Estimated by a model fitted to DFT

Compound	Symmetry	Case	Theory	Association energy for Al_W(-1) + Sn_W(0) → Al_W–Sn_W(-1) [eV]
2H-WSe2	P63/mmc	nearest-neighbour configuration of one Al atom in place of a host W atom and Sn occupying one W site	ML-HSE06	0.21